{"compound": "C2/c Nb2O5(100) on P-3m1 La2O2Se(0001)", "method": "ML-r²SCAN+rVV10", "remark": "this method failed a lab check", "ideal work of separation (W_sep) [J/m^2]": 1.31}
{"compound": "NaLuS2(0001) (R-3m) on top of AgInS2(101) (I-42d)", "method": "ML-r²SCAN+rVV10", "remark": "this method failed a lab check", "ideal work of separation (W_sep) [J/m^2]": 0.37}
{"compound": "As2Te3(001) (C2/m) on top of AlGaAs2(100) (P-4m2) [zincblende (110)]", "method": "ML-r²SCAN+rVV10", "remark": "this method failed a lab check", "ideal work of separation (W_sep) [J/m^2]": 0.53}
{"compound": "Ir(110) (Fm-3m) on top of In2O3(100) (Ia-3)", "method": "ML-r²SCAN+rVV10", "remark": "this method failed a lab check", "ideal work of separation (W_sep) [J/m^2]": 2.30}
{"compound": "TaAs(101) (I41md) on top of SrMoO4(101) (I41/a)", "method": "ML-r²SCAN+rVV10", "remark": "this method failed a lab check", "ideal work of separation (W_sep) [J/m^2]": 0.88}
{"compound": "P63/mmc MoTe2(0001) on C2/c Li3TaO4(001)", "method": "ML-r²SCAN+rVV10", "remark": "this method failed a lab check", "ideal work of separation (W_sep) [J/m^2]": 0.38}
{"compound": "CdSe(110) (F-43m) on top of Rb2PtC2(11-20) (P-3m1)", "method": "ML-r²SCAN+rVV10", "remark": "this method failed a lab check", "ideal work of separation (W_sep) [J/m^2]": 0.63}
{"compound": "Ca2Nb2O7(110) (Fd-3m) on top of CdS(110) (F-43m)", "method": "ML-r²SCAN+rVV10", "remark": "this method failed a lab check", "ideal work of separation (W_sep) [J/m^2]": 0.51}
{"compound": "CrB4(101) (Pnnm) on top of Bi4Te3(10-11) (R-3m)", "method": "ML-r²SCAN+rVV10", "remark": "this method failed a lab check", "ideal work of separation (W_sep) [J/m^2]": 1.32}
{"compound": "Sr2Ta2O7(010) (Cmcm) on top of InP(110) (F-43m)", "method": "ML-r²SCAN+rVV10", "remark": "this method failed a lab check", "ideal work of separation (W_sep) [J/m^2]": 0.72}
{"compound": "Rh2S3(100) (Pbcn) on top of WC(10-11) (P-6m2)", "method": "ML-r²SCAN+rVV10", "remark": "this method failed a lab check", "ideal work of separation (W_sep) [J/m^2]": 3.22}
{"compound": "Fm-3m KI(100) on P63/m Nb3Se4(10-10)", "method": "ML-r²SCAN+rVV10", "remark": "this method failed a lab check", "ideal work of separation (W_sep) [J/m^2]": 0.49}
{"compound": "In(001) (I4/mmm) on top of MgI2(0001) (P-3m1)", "method": "ML-r²SCAN+rVV10", "remark": "this method failed a lab check", "ideal work of separation (W_sep) [J/m^2]": 0.23}
{"compound": "ZnGa2Te4(100) (I-4) on top of CrSBr(001) (Pmmn)", "method": "ML-r²SCAN+rVV10", "remark": "this method failed a lab check", "ideal work of separation (W_sep) [J/m^2]": 0.12}
{"compound": "YSi2(10-10) (P6/mmm) on top of Ir(111) (Fm-3m)", "method": "ML-r²SCAN+rVV10", "remark": "this method failed a lab check", "ideal work of separation (W_sep) [J/m^2]": 4.62}
{"compound": "Al(111) (Fm-3m) on top of BaSe3(100) (P-421m), lattice match 2", "method": "ML-r²SCAN+rVV10", "remark": "this method failed a lab check", "ideal work of separation (W_sep) [J/m^2]": 1.29}
{"compound": "TiSi2(010) (Cmcm) on top of GaAsO4(01-12) (P3121)", "method": "ML-r²SCAN+rVV10", "remark": "this method failed a lab check", "ideal work of separation (W_sep) [J/m^2]": 2.26}
{"compound": "NiSi3P4(101) (I-42m) on top of MoS2(0001) (P63/mmc)", "method": "ML-r²SCAN+rVV10", "remark": "this method failed a lab check", "ideal work of separation (W_sep) [J/m^2]": 0.29}
{"compound": "WB(001) (I41/amd) on top of La2O3(0001) (P-3m1)", "method": "ML-r²SCAN+rVV10", "remark": "this method failed a lab check", "ideal work of separation (W_sep) [J/m^2]": 1.42}
{"compound": "BaO2(110) (I4/mmm) on top of WSi2(110) (I4/mmm)", "method": "ML-r²SCAN+rVV10", "remark": "this method failed a lab check", "ideal work of separation (W_sep) [J/m^2]": 1.54}
{"compound": "Li(111) (Im-3m) on top of RbIO3(11-20) (R3m)", "method": "ML-r²SCAN+rVV10", "remark": "this method failed a lab check", "ideal work of separation (W_sep) [J/m^2]": 3.54}
{"compound": "SrCl2(110) (Fm-3m) on top of BaTiO3(11-20) (R3m)", "method": "ML-r²SCAN+rVV10", "remark": "this method failed a lab check", "ideal work of separation (W_sep) [J/m^2]": 0.84}
{"compound": "LaZn(110) (Pm-3m) on top of Pb2O3(100) (P21/c)", "method": "ML-r²SCAN+rVV10", "remark": "this method failed a lab check", "ideal work of separation (W_sep) [J/m^2]": 3.29}
{"compound": "P-3m1 ZrSe2(0001) on P43212 ZnP2(001)", "method": "ML-r²SCAN+rVV10", "remark": "this method failed a lab check", "ideal work of separation (W_sep) [J/m^2]": 0.39}